Learned estimates of DFT results for known or invented materials (not simulated directly)

1. Fm-3m Mg2Si(111) on Pm-3m BaSnO3(110): ML-r²SCAN+rVV10 with HSE06 band edges Ev(Mg₂Si) - Ev(BaSnO₃) 3.00 eV